ML-DFT-r2SCAN gives a (001)-oriented Sc$_3$In$_2$Bi$_4$Pd$_{15}$ surface (space group I4/mmm, no. 139) an E$_{vac}$ − E$_F$ of 4.21 eV.